Learned estimates of DFT results for known or invented materials (not calculations).

compound; symmetry; system; theory; remark; result
tetragonal TaVCo2S8; I422; -; ML-r2SCAN; -; shear modulus 34.5 GPa
monoclinic CuC6O4N6H4; P2_1/c; -; ML-HSE06 with spin-orbit coupling where it matters, over all directions; -; electron effective mass 14.8 m₀
GaSb–In0.5Ga0.5As0.8125P0.1875 heterointerface on a (001) GaSb substrate; -; -; ML-HSE06 with spin–orbit coupling; this method failed a lab check; ΔEc (In0.5Ga0.5As0.8125P0.1875 relative to GaSb) -0.72 eV
cubic Zr7Sc2Al3Rh4; P2_13; -; ML-PBEsol with spin–orbit coupling; -; electrical resistivity at 300 K 203 μΩ·cm
monoclinic Ag2GaSiTeS3; Cm; -; ML-r2SCAN; -; lattice contribution to the thermal conductivity at room temperature (directional average, single isotope per element, r2SCAN + BTE) 0.84 W/m·K
amorphous Sb29Ga14Ge5Te45Se7; -; -; an ML model of a learned potential; -; mass density (ρ) 5.65 g/cm3
film of CaWO4(001) on BAs(110); -; -; ML-r²SCAN+rVV10; this method failed a lab check; separation work 0.65 J/m2
TiAlN2(001) [rock salt (100)] contact on GeSe(100); -; -; ML-r²SCAN+rVV10 with HSE06 band edges; this method failed a lab check; ΦBn 0.07 eV
TlYAs2S6; P21; -; ML-r2SCAN; -; effective mass (holes) 1.17 m₀
InAs–a-Al0.5Hf0.5O1.27N0.32 interface; -; -; ML-r²SCAN with hybrid band edges; "a learned potential made the glass; this method failed a lab check"; conduction band offset (Al0.5Hf0.5O1.27N0.32 relative to InAs) 3.15 eV
Fm-3m Al(110) on Fd-3m Bi2Sn2O7(110); -; -; ML-r²SCAN+rVV10; this method failed a lab check; separation work 1.57 J/m2
Ga(010) bonded to tetragonal zirconia-structured HfO2(101); -; -; ML-r²SCAN+rVV10 with HSE06 band edges; -; ΦBn 2.23 eV
Zn0.1875Mg0.8125S/ZnSe on Ge(110); -; -; ML-HSE06 with spin–orbit coupling; this method failed a lab check; ΔEc (ZnSe relative to Zn0.1875Mg0.8125S) -0.43 eV
tetragonal Ga2FeMoSe4O16; P-42m; -; ML-r2SCAN; -; r2SCAN electronic dielectric constant 3.79
NiSiO3; Fddd; -; ML-r2SCAN; -; predicted band gap 2.45 eV
hexagonal Ti10MnNbSn6; P6_3/mcm; -; ML-r2SCAN; -; shear modulus 68 GPa
V3Ge/InAs(100) contact; -; -; ML-r2SCAN; -; interfacial energy 0.77 J/m2
Sr2AuP2; C2/m; (100) surface; an ML model of the study of adsorption in HSE06+D4 (starting from r²SCAN's structures); -; ΔE_ads of H (HSE06-D4) -0.21 eV
triclinic Al16H26Cl2V2O16; P-1; -; ML-HSE06; -; predicted band gap 2.71 eV
ScV2InC2; P63/mmc; -; ML-r2SCAN; -; shear modulus 112 GPa
amorphous Si75P21Zn4 oxide; -; -; ML-r²SCAN+rVV10; a learned potential made the glass; Young's modulus 60 GPa
rhombohedral MnScAlO4; R3m; -; ML-r²SCAN+U and HSE06; -; ε_inf 3.62
Sc7AlIn16Ga8O48; Imm2; -; ML-r²SCAN+U and HSE06; -; static εr 12.8
La-Ti-Si-O glass (cation ratio La:Ti:Si = 57:33:10); -; -; ML-r2SCAN; a learned potential made the glass; static dielectric constant 22.1
monoclinic C17H13As3OS; P2_1/m; -; ML-r²SCAN+rVV10; -; predicted band gap 2.59 eV
triclinic H3LiTiO4; P-1; -; ML-HSE06; -; predicted band gap 5.66 eV
GaP/Hg0.1875Mg0.8125Se on GaSb(001); -; -; ML-HSE06 with spin–orbit coupling; this method failed a lab check; ΔEc (Hg0.1875Mg0.8125Se relative to GaP) 0.36 eV
Os(0001) bonded to YTaO4(−111); -; -; ML-r²SCAN+rVV10; this method failed a lab check; ideal work of separation (W_sep) 1.30 J/m2
In0.5625Al0.0625Ga0.375As–In0.375Al0.625P0.9375Sb0.0625 heterointerface on a (001) Al0.5Ga0.5P substrate; -; -; ML-HSE06 with spin–orbit coupling; this method failed a lab check; ΔEc (In0.375Al0.625P0.9375Sb0.0625 relative to In0.5625Al0.0625Ga0.375As) 0.14 eV
amorphous Si31S69; -; -; ML-r2SCAN; a learned potential made the glass; static dielectric constant 4.61
tetragonal Mn4SnSe2; I4/mmm; -; ML-r2SCAN; -; compression modulus 25.2 GPa
Cs4GeAlSi4; Pnma; (210) surface; ML-r2SCAN; -; IP 2.34 eV